Estimates from a network trained on simulations.

compound & method & remark & result \\
\hline
β-AlGaO3/β-In0.5Ga1.5O3 on β-Al0.25Ga1.75O3(010) & an ML model of a dielectric-dependent hybrid+SOC & this method failed a lab check & valence band discontinuity ΔE$_v$ (positive if higher in β-AlGaO$_3$) -0.1 eV \\
LaSc0.75In0.25O3/LaYO3 on Ca0.5Pb0.5ZrO3(001) & an ML model of a dielectric-dependent hybrid+SOC & this method failed a lab check & valence band discontinuity ΔE$_v$ (positive if higher in LaSc$_{0.75}$In$_{0.25}$O$_3$) 0.1 eV \\